Estimated by a model fitted to DFT

Ba2NF (01-12)/BaTiSi3O9 (0001) junction by surrogate r2SCAN+rVV10 → W_sep 0.86 J/m²
P6/mmm TaB2(10-12) on I41/amd Sn(100) by surrogate r2SCAN+rVV10 → W_sep 2.53 J/m²
CaMg2As2 (0001)/hexagonal ZnS (0001)A [4H polytype] junction by surrogate r2SCAN+rVV10 → W_sep 0.49 J/m²
Gd2BiO2 (101)/TiS2 (0001) junction by surrogate r2SCAN+rVV10 (remark: this method failed a lab check: work of separation) → W_sep 1.16 J/m²
YPd3 (100)/monoclinic MoO2 (010) junction by surrogate r2SCAN+rVV10 → W_sep 2.17 J/m²
KCl (100)/InSb (100) junction by surrogate r2SCAN+rVV10 → W_sep 0.3 J/m²
Ni3Sn4 (001)/CrSb (0001) junction by surrogate r2SCAN+rVV10 → W_sep 1.82 J/m²
I4/mcm Mo2B(101) on R-3m CuRhO2(10-14) by surrogate r2SCAN+rVV10 (remark: this method failed a lab check: work of separation) → W_sep 3.57 J/m²
Fd-3m LaRu2(110) on R-3 MnTiO3(01-12) by surrogate r2SCAN+rVV10 (remark: this method failed a lab check: work of separation) → W_sep 2.12 J/m²
Mo5Si3 (110)/MgV2O6 (001) junction by surrogate r2SCAN+rVV10 (remark: this method failed a lab check: work of separation) → W_sep 1.79 J/m²
P6/mmm LaCu2(0001) on P-31c Ti3O(0001) by surrogate r2SCAN+rVV10 → W_sep 3.61 J/m²
ZrRu (110)/LaTaO4 (001) junction by surrogate r2SCAN+rVV10 (remark: this method failed a lab check: work of separation) → W_sep 1.63 J/m²